ML-HSE predicts that PO2 [Pna21] has an electronic contribution to the dielectric constant of 2.86.